Neural-network predictions.

With ML-r²SCAN, we obtain for Sc6PdBi (space group P4/mmm) a spectral width of the indefinite-permittivity range of 0.000 eV.
Calculations on ThAl4Co4Pt4 (space group C2) with ML-r²SCAN yield a maximum phonon gap of 35 1/cm.
With ML-r2SCAN+U, we obtain for CaFeSi2Po6 (space group P-1) a magnetization M of 0.000 μB per atom.
With ML-r2SCAN+rVV10, we obtain for GeAu3 (space group Im-3) an estimated band gap with SOC of 0.00 eV.
Calculations on Sc6SnSi2Se3 (space group C2/m) with ML-r²SCAN yield an interband part of Im ε(ω) at a photon energy of 1.25 eV of 18.0.
Calculations on Hf5ZrN6 (space group P63/mmc) with ML-r²SCAN yield a plasmonic quality factor −ε1/ε2 at 633 nm of 1.74.
With ML-r²SCAN, we obtain for HfY2Zn (space group Fm-3m) (remark: probably metallic, and in good metals electrons carry most of the heat) a minimum lattice contribution to the thermal conductivity of 0.555 W/m-K.
With ML-r²SCAN, we obtain for Y4PdIrAu2 (space group P2/m) a volumetric mass density of 9.7 g/cc.
With ML-r²SCAN, we obtain for Sr3Pd4Sn4 (space group Immm) a lowest of the three principal unscreened plasma energies of 2.72 eV.
With ML-r²SCAN, we obtain for BaSr2Ge2Al3 (space group P63/mmc) an avg. Im ε_inter for λ from 800 to 2500 nm of 14.4.
With ML-r²SCAN, we obtain for TlBaZr2O6 (space group Fm-3m) a total DOS at the Fermi energy of 0.245 per eV per atom.
With ML-r²SCAN, we obtain for CaMg2InSnPd8 (space group C2/m) a reflectivity at 550 nm of 56.3 %.